{"compound": "Sr2GeO4", "space_group": "P2_1/c", "system": "Fe(O), optimal growth conditions for forming the defect", "method": "ML-r2SCAN with HSE06 band edges", "remark": "further charges may be stable", "defect formation energy E^f for a mid-gap Fermi level [eV]": 2.30}
{"compound": "arsenopyrite-type FeSbS", "system": "Cl(S), optimal growth conditions for forming the defect", "method": "ML-r2SCAN with HSE06 band edges", "remark": "further charges may be stable", "defect formation energy E^f for a mid-gap Fermi level [eV]": 1.48}
{"compound": "Li4Ba3P4", "space_group": "Immm", "system": "P(Li), optimal growth conditions for forming the defect", "method": "ML-r2SCAN with HSE06 band edges", "remark": "further charges may be stable", "defect formation energy E^f for a mid-gap Fermi level [eV]": 1.46}
{"compound": "Ba2La2O5", "space_group": "Ima2", "system": "La(Ba), optimal growth conditions for forming the defect", "method": "ML-r2SCAN with HSE06 band edges", "remark": "further charges may be stable", "defect formation energy E^f for a mid-gap Fermi level [eV]": -1.24}
{"compound": "KAg2NbSe4", "space_group": "Ama2", "system": "Ni(Nb)", "method": "an ML model of the study of a defect (r2SCAN+rVV10, against HSE06's band edges, with one trapped carrier's self-interaction removed)", "remark": "further charges may be stable", "E_form (mid-gap Fermi level, growth conditions favoring the defect) [eV]": 1.61}
{"compound": "Zn4O(AsO4)2", "space_group": "P2_1/c", "system": "H(i), optimal growth conditions for forming the defect", "method": "ML-r2SCAN with HSE06 band edges", "remark": "further charges may be stable", "defect formation energy E^f for a mid-gap Fermi level [eV]": -0.05}
{"compound": "In4AsP3", "space_group": "P-43m", "system": "H(i)", "method": "an ML model of the study of a defect (r2SCAN+rVV10, against HSE06's band edges)", "remark": "further charges may be stable", "E_form (mid-gap Fermi level, growth conditions favoring the defect) [eV]": 1.47}
{"compound": "BaGa2Si2O8", "space_group": "C2/c", "system": "Cl(O), optimal growth conditions for forming the defect", "method": "ML-r2SCAN with HSE06 band edges", "remark": "further charges may be stable", "defect formation energy E^f for a mid-gap Fermi level [eV]": 1.14}
{"compound": "CuInMoSe4", "space_group": "I-4", "system": "Cu(In), optimal growth conditions for forming the defect", "method": "ML-r2SCAN+rVV10 with HSE06 band edges", "remark": "further charges may be stable", "defect formation energy E^f for a mid-gap Fermi level [eV]": 0.63}
{"compound": "Ga2GeSe4", "space_group": "P-3m1", "system": "Ge(Ga), optimal growth conditions for forming the defect", "method": "ML-r2SCAN with HSE06 band edges", "remark": "further charges may be stable", "defect formation energy E^f for a mid-gap Fermi level [eV]": 0.31}
{"compound": "BiAsO4", "space_group": "Pnna", "system": "Sn(Bi)", "method": "an ML model of the study of a defect (r2SCAN, against HSE06's band edges)", "remark": "further charges may be stable", "E_form (mid-gap Fermi level, growth conditions favoring the defect) [eV]": 1.65}
{"compound": "BeAl3GeAs5", "space_group": "P2", "system": "Ba on Ge's site", "method": "an ML model of the study of a defect (r2SCAN, against HSE06's band edges)", "remark": "further charges may be stable", "E_form (mid-gap Fermi level, growth conditions favoring the defect) [eV]": 3.93}
{"compound": "GaPO4", "space_group": "P-43m", "system": "O vacancy, in the growth that favours it most", "method": "ML-r2SCAN with HSE06 band edges", "remark": "further charges may be stable", "defect formation energy E^f for a mid-gap Fermi level [eV]": 1.18}
{"compound": "half-Heusler LiMgAs", "system": "Sn(As)", "method": "an ML model of the study of a defect (r2SCAN+rVV10, against HSE06's band edges, with one trapped carrier's self-interaction removed)", "remark": "further charges may be stable", "E_form (mid-gap Fermi level, growth conditions favoring the defect) [eV]": 0.99}
{"compound": "In2S3", "space_group": "I41/amd", "system": "interstitial H, in the growth that favours it most", "method": "ML-r2SCAN with HSE06 band edges", "remark": "further charges may be stable", "defect formation energy E^f for a mid-gap Fermi level [eV]": 0.27}
{"compound": "Sc2SnO5", "space_group": "C2/c", "system": "V(O), optimal growth conditions for forming the defect", "method": "ML-r2SCAN with HSE06 band edges", "remark": "further charges may be stable", "defect formation energy E^f for a mid-gap Fermi level [eV]": 1.52}
{"compound": "CeY3S6", "space_group": "P2_1/m", "system": "V(S), optimal growth conditions for forming the defect", "method": "ML-r2SCAN with HSE06 band edges", "remark": "further charges may be stable", "defect formation energy E^f for a mid-gap Fermi level [eV]": -0.11}
{"compound": "Cu2CdSnTeSe3", "space_group": "Cm", "system": "Al(Sn), optimal growth conditions for forming the defect", "method": "ML-r2SCAN+rVV10 with HSE06 band edges", "remark": "further charges may be stable", "defect formation energy E^f for a mid-gap Fermi level [eV]": 0.47}
{"compound": "Ge3SiO8", "space_group": "P3221", "system": "N on O's site, in the growth that favours it most", "method": "ML-r2SCAN with HSE06 band edges", "remark": "further charges may be stable", "defect formation energy E^f for a mid-gap Fermi level [eV]": 3.12}
{"compound": "Mg2FeO3", "space_group": "P-3m1", "system": "Ti(Mg), optimal growth conditions for forming the defect", "method": "ML-r2SCAN with HSE06 band edges", "remark": "further charges may be stable", "defect formation energy E^f for a mid-gap Fermi level [eV]": 1.39}
{"compound": "SrSnTe2", "space_group": "R-3m", "system": "Li(i)", "method": "an ML model of the study of a defect (r2SCAN+rVV10, against HSE06's band edges)", "remark": "further charges may be stable", "E_form (mid-gap Fermi level, growth conditions favoring the defect) [eV]": 0.81}
{"compound": "LuVO4", "space_group": "P1", "system": "O vacancy, in the growth that favours it most", "method": "ML-r2SCAN with HSE06 band edges", "remark": "further charges may be stable", "defect formation energy E^f for a mid-gap Fermi level [eV]": 0.14}
{"compound": "MgIn2O4", "space_group": "Imma", "system": "O vacancy, in the growth that favours it most", "method": "ML-r2SCAN+rVV10 with HSE06 band edges", "remark": "further charges may be stable", "defect formation energy E^f for a mid-gap Fermi level [eV]": -0.10}
{"compound": "HgGa4Sb4Te", "space_group": "R3m", "system": "Si(Ga), optimal growth conditions for forming the defect", "method": "ML-r2SCAN+rVV10 with HSE06 band edges", "remark": "further charges may be stable", "defect formation energy E^f for a mid-gap Fermi level [eV]": 0.62}